Approximate values from a learned model for possibly hypothetical materials.

* Ba₂NiAu₄Ge₃ [No. 115]: ML-r2SCAN reflectivity at 633 nm 54 %
* La₄CoNiAg₂C₂ [No. 123]: ML-r2SCAN reflectivity at 633 nm 51 %